Estimates, from a fitted model

Columns: ML-estimated linear thermal expansion coefficient [10⁻⁶/K]; ML-estimated formation enthalpy [eV/atom]; ML-estimated shear modulus [GPa]
Li0.33Mg0.67: 36.4, -0.06, 15.6
ErBe$_{13}$: 8.7, -0.18, 123
Mo0.77V0.23: 6.2, -0.10, 110
K$_{3}$Ce$_{3}$Os$_{6}$Ru$_{2}$O$_{29}$: 11.1, -1.80, 32.9
Ho$_{3}$Te$_{2}$: 13.0, -1.27, 31.4
Sr$_{3}$N$_{2}$ (strontium nitride): 15.6, -0.70, 27.1
Rb$_{3}$Li(MoO$_{4}$)$_{2}$: 32.8, -2.23, 12.3
RbCoO2: 17.3, -1.47, 27.3
Ag0.89Sn0.11: 21.4, -0.03, 24.3
Ag$_{0.92}$Lu$_{0.08}$: 18.8, -0.09, 30.4
Y$_{2}$ZrSi$_{4}$Ni$_{4}$: 11.0, -0.87, 76
TlCaTiF$_{7}$: 14.9, -3.42, 19.7
Ca3Ag6Pd2I4O18: 20.3, -1.00, 22.2
CaCu(TeO$_{3}$)$_{2}$: 12.8, -1.61, 26.4
AlSe (aluminum monoselenide): 10.2, -0.98, 18.1